- InGaAs (In fraction 0.75)/GeSn (Sn fraction 0.125) heterojunction, coherently strained to (110)-oriented Ge: ML-HSE06 + SOC (remark: this method failed a lab check) barrier height for electrons going from In0.75Ga0.25As to Ge0.875Sn0.125 0.2 eV
- NbV7Cu8O24 [R-3c]: ML-r²SCAN predicted band gap E_g 0.2 eV
- NaNbSeS [#186]: ML-r²SCAN shear modulus 50 GPa
- CsLiSeO4 [#159]: ML-r²SCAN bulk modulus B 29 GPa
- HfMo on amorphous Al2O3: ML-r²SCAN (remark: a learned potential made the glass; this method failed a lab check) effective workfunction Φ_eff 3.7 eV
- ScAlSeS2 [#143]: ML-r2SCAN+rVV10 direction-averaged phonon thermal conductivity of the isotopically pure crystal at 300 K from the Boltzmann transport equation with r2SCAN 6 W/m-K
- HfTi4Sn5 (105) [#71]: ML-r²SCAN work function φ 4.3 eV
- zirconium monogermanide in contact with SiGe(001): ML-r²SCAN areal energy density of the interface 1.2 J/m2